Calculated results with some random noise added

1. HfZrO4 (Pc), Mg on Hf's site, an ordered alloy: approximate DFT-HSE06 (-1/-2) level relative to the valence band maximum 1.26 eV
2. wurtzite GaN (P63mc), Be on Ga's site next to In on Ga's site: approximate DFT-HSE06 association energy ((Be_Ga–In_Ga)⁰ formed from Be_Ga⁰ + In_Ga⁰, positive means attraction) -0.17 eV
3. α-Al2O3 (R-3c), Hf on Al's site next to Zn on Al's site: approximate DFT-HSE06 (remark: Hf_Al–Zn_Al(-2) is lower with its parts further apart) (-1/-2) level relative to the valence band maximum 8.09 eV
4. orthorhombic HfO2 (Pca21), Zr_Hf–V_Hf center: approximate DFT-HSE06 (remark: the host may rearrange around Zr_Hf–v_Hf(-1); Zr_Hf–v_Hf can rearrange into a lower defect; the host may rearrange around v_Hf(-1); v_Hf can rearrange into a lower defect) association energy ((Zr_Hf–V_Hf)⁻¹ formed from Zr_Hf⁰ + V_Hf⁻¹, positive means attraction) 0.12 eV